These notes report only estimates from a machine-learned model of what the named methods would give, not calculations or measurements. Some random noise has been added.

Here the relaxed work of separation (cost per unit area of detaching the film, with the impurity on the more favourable face) for Zn(0001) bonded to LiGaO$_2$(100) with an amount of C equivalent to 0.20 ML in between (remark: this method failed a lab check: a work of adhesion's change between two substrates) is given by estimated r2SCAN+rVV10 as 1.5 J m⁻².
Based on estimated DFT-r2SCAN, the separation energy per unit area (after relaxation, impurity kept on the side that minimizes the energy) for the TiAl(101)/Ti-ended Ti$_2$SnC(0001) stack with 2.9 atoms/nm² of C between the layers (remark: not checked against measurements) is estimated at 4.31 J m⁻².
If estimated r2SCAN+rVV10 is used for LiTaO$_3$(10$\bar{1}$0) covered first with Al impurities at 1.3e15 cm⁻² and then with Au(001) (remark: this method failed a lab check: a work of adhesion's change between two substrates), the resulting separation energy per unit area (after relaxation, impurity kept on the side that minimizes the energy) is 1.7 J m⁻².
Turning to an overlayer of Cu(001) on 4H-structured SiC(11$\bar{2}$0) with 7.5 atoms of F per square nanometre at the buried interface (remark: this method failed its lab check), the estimated r2SCAN+rVV10 relaxed adhesion energy (work per area to split the interface, minimized over which surface keeps the impurity) amounts to 1.43 J m⁻².
Estimated r2SCAN+rVV10 work of separation (relaxed, with the impurity staying on whichever surface gives the lower energy) for Ag(001) on Mo$_2$C(111) with 4.1 B atoms per square nanometre where the two meet (remark: this method has passed no lab check, and failed one on pairs that react): 2.26 J m⁻².
The estimated DFT-r2SCAN value of the work of separation for the Os(0001)-on-NiGe(111) interface carrying Cl at a dose of 3.3e14 cm^-2 (remark: not checked against measurements) is 0.8 J m⁻².
Applied to a layer of Ni(111) on a substrate of Y$_2$SiO$_5$($\bar{1}$11) with H at a dose of 6.6e14 cm^-2 sandwiched between them (remark: not checked against measurements), estimated DFT-r2SCAN gives the work of separation as 0.8 J m⁻².
System: the Re(0001)/TaN-ended ε-TaN-structured TaN(11$\bar{2}$1) interface with an amount of Cr equivalent to 0.94 ML (remark: not checked against measurements); functional: estimated DFT-r2SCAN; impurity-modified work of separation: 4.45 J m⁻².
With exchange and correlation described by estimated DFT-r2SCAN, the relaxed work of separation (cost per unit area of detaching the film, with the impurity on the more favourable face) for the Sc(0001)/TiSi-ended Ti$_5$Si$_3$(0001) boundary decorated with an amount of F equivalent to 0.31 ML (remark: not checked against measurements) is about 2.0 J m⁻².
According to estimated DFT-r2SCAN, the relaxed work of separation for CeO$_2$(110) coated with Au(111), with 10.8 Cl atoms per square nanometre at the boundary (remark: not checked against measurements) equals about 0.51 J m⁻².
At the estimated DFT-r2SCAN level, the impurity-modified work of separation for the RuAl(110)-on-LaAlO$_3$(10$\bar{1}$4) interface carrying B at 13.6 atoms per nm² (remark: not checked against measurements) is 1.91 J m⁻².
